Estimates, from a fitted model

For each compound: ML-estimated E_g [eV]; ML-estimated enthalpy of formation [eV/atom]; ML-estimated θ_D [K]; ML-estimated thermal conductivity [W/(m K)]; ML-estimated static dielectric constant
Cd₈B₅ClO₁₅ = 3.44, -1.93, 350, 2.41, 11
K₂.₇Cs₀.₃B₆ClO₁₀ = 6.85, -2.63, 470, 2.13, 5.7
AlVIr₂O₈ = 1.02, -1.78, 510, 9.6, 16
ordered In₀.₈₇₅Ga₀.₁₂₅As = 0.49, -0.30, 250, 8.3, 15
SrHgGePb₃S₇ = 1.90, -0.73, 190, 0.398, 36
AsPbSe = 0.25, -0.28, 190, 1.12, 100
orthorhombic Mg₄.₆Be₀.₄Se₄S (No. 71) = 4.07, -1.50, 370, 1.85, 17
LiCaAs = 1.79, -1.16, 390, 4.21, 16
Rb₀.₉Cs₀.₁AlSe₂ = 3.45, -1.37, 160, 0.92, 7.5
Au₃Zn₆Mn₂C₃O₁₄ = 3.06, -1.45, 280, 1.73, 12
SrSeCl₄·2H₂O = 4.19, -1.29, 210, 0.72, 6.4
BiTaDy₂O₇ = 3.23, -3.09, 370, 1.03, 42
TlAsO₄ = 2.87, -1.19, 270, 5.5, 11
Na0.75Li0.25B3P2S10 (I41/a) = 3.37, -0.55, 260, 2.11, 6.6
Ba₃K₂Se₄ = 3.08, -1.99, 180, 1.29, 10
cubic Y₁.₉₈Nb₀.₀₂O₃ (No. 206) = 5.30, -3.95, 490, 11.1, 12
Cu₂KO₂ = 2.00, -1.07, 280, 1.93, 9
Rb2BeTe4Sn = 1.28, -0.72, 140, 0.75, 10
TaK₇Sb₄ = 1.11, -0.55, 150, 0.81, 10
NaTmTe₂ = 2.26, -1.46, 190, 1.78, 13
CdGa4P4S = 2.25, -0.58, 370, 10.6, 11
Mg₃PrSb₃ = 0.50, -0.72, 250, 2.62, 22
TaNdBa₂O₆ = 4.36, -3.42, 360, 1.98, 39
Ba2ZrSe2O2 = 2.08, -2.84, 270, 1.38, 25
Ga0.9Cu1.53Se1.47 = 1.46, -0.43, 250, 3.20, 12
Fe(IO3)2 = 2.31, -0.69, 260, 2.30, 11
In₀.₈₅Ga₀.₁₅As = 0.50, -0.30, 250, 7.9, 15
Cu₀.₈₃₆Li₀.₀₄₄Ag₀.₁InTe₂ = 0.98, -0.34, 190, 2.05, 13
monoclinic Si₀.₈Ge₀.₂PdS₃ (No. 12) = 2.02, -0.61, 220, 5.1, 8.0
Tb₄In₀.₆Al₀.₄AsS₉ = 2.19, -1.73, 280, 0.81, 17
Na₂RbP = 1.12, -0.42, 250, 1.23, 15
MgCaBaSb₂ = 0.91, -1.06, 230, 1.15, 16